At room temperature the ML-estimated bandgap of La3SiAgSe2.94S4.06 is approximately 2.3 eV.